# Neural-network predictions for real and hypothetical materials (not calculations)

1L-ZrS₃ on a Mg(0001) electrode | ML-r2SCAN+rVV10 with HSE06 band edges (remark: this method failed a lab check) | Schottky barrier to the conduction band 0.01 eV
BaₓSr₁₋ₓHfO₃ (x = 0.5)/AgTaO₃ heterojunction, pseudomorphic on SrTiO₃(001) | an ML model of a dielectric-dependent hybrid+SOC (remark: this method failed a lab check) | CBM of AgTaO₃ relative to Ba₀.₅Sr₀.₅HfO₃ -1.80 eV
Rb3Rh2H9 (P-4m2) | ML-DFT-r2SCAN | shear modulus of elasticity 8.9 GPa
tetragonal Al₃GeP₂ (I-4m2), P–Al antisite pair, charge: 0 | ML-r2SCAN+rVV10 | E_f (close antisite pair) 2.77 eV
film of Rh(001) on Y₂SiO₅(001) | ML-r2SCAN+rVV10 with HSE06 band edges | Schottky barrier to the conduction band 3.65 eV
α-SnWO₄(010)/rhombohedral BaSnF₆(11-20) | ML-r2SCAN+rVV10 (remark: this method failed a lab check) | separation work 0.32 J/m2
SrWO(P2O7) (P21/c) | ML-r2SCAN+U (remark: without LO-TO splitting) | highest Γ-point phonon frequency 1225 1/cm
V3Si on β-Ga2O3(100) | ML-r2SCAN with HSE06 band edges (remark: this method failed a lab check) | Schottky barrier to the conduction band 0.22 eV
F-43m ZnS(110) on Pnma LaGaO3(100) | ML-r2SCAN+rVV10 with HSE06 band edges | VBM of ZnS relative to LaGaO₃ 2.22 eV
Ba2BiV3O11 (P21/c) | ML-DFT-HSE06 | predicted bandgap 4.39 eV
trigonal Sc₂IrO₆ (P321), temperature: 300 | ML-DFT-r2SCAN | κL (avg., isotopically pure, 300 K, r2SCAN-BTE) 6.4 W m⁻¹ K⁻¹
tetragonal Ac₂HfN₂Se₂ (I4/mmm) | ML-DFT-r2SCAN (remark: without LO-TO splitting) | highest Γ-point phonon frequency 515 1/cm